a-Ga₈Ge₁₁Sb₁₃Se₆₈ (at.%) was studied in ML-HSE06 (remark: a learned potential made the glass), where its predicted gap without tail states equals 2.04 eV.